Calculated results with some random noise added

formula, symmetry, case, method, remark, result
monoclinic HfO2, P21/c, La substituting for Hf directly beside Li at an interstitial site, approximate HSE06, some electrons of La_Hf–Li_i(-2) may be the host's own; some electrons of Li_i(-1) may be the host's own, association energy for La_Hf(-1) + Li_i(-1) → La_Hf–Li_i(-2) -0.02 eV
4H-SiC, P63mc, complex of a Ge_Si substitution and an O_i interstitial, approximate HSE06, -, energy gain upon Ge_Si(0) + O_i(+1) → Ge_Si–O_i(+1) -0.45 eV